Estimates, from a fitted model

Columns: ML-estimated temperature of fusion [K]; ML-estimated Debye temperature [K]; ML-estimated linear thermal expansion coefficient [ppm/°C]
Ba$_{0.85}$La$_{0.001}$F$_{2.15}$: 1098, 260, 21.0
Ru$_{8}$Tb$_{26}$Tl$_{9}$: 1272, 190, 11.9
Cl$_{6}$Rb$_{3}$Tb: 1073, 160, 31.5
TeBr2O: 412, 130, 31.5
Sr3MnH3F7: 1056, 340, 18.3
Co$_{2}$S: 1281, 420, 15.0
Al$_{3}$Eu: 1407, 340, 17.2
BaCl$_{1.4}$Br$_{0.6}$: 1106, 200, 28.9
In$_{2}$Se$_{6}$SnTl$_{2}$: 874, 150, 12.3
In$_{9}$Ir$_{8}$Tm$_{26}$: 1539, 200, 12.0
Cd$_{3}$Cl$_{2}$Se$_{2}$: 1012, 170, 18.0
CeGaO3: 2050, 480, 10.7
B$_{6}$Rh: 1873, 800, 6.9
CeY$_{2}$: 1283, 180, 8.1
NdTe2S: 1409, 190, 15.0
CdCr$_{2}$: 1416, 380, 12.8
Li$_{7.95}$Tl$_{0.05}$SnO$_{6}$: 1469, 660, 20.1
K3LaCl6: 939, 190, 31.0
Te0.96O0.04Cl4: 400, 140, 33.3
LiBr$_{0.5}$I$_{0.5}$: 746, 210, 53.1
HoS0.99O0.0018Se0.0042 [Fm-3m]: 2557, 260, 12.6
SrZr$_{2}$: 1355, 210, 11.4
Br$_{2}$OSn$_{2}$: 668, 150, 22.9
Ho$_{26}$In$_{9}$Rh$_{8}$: 1322, 200, 12.4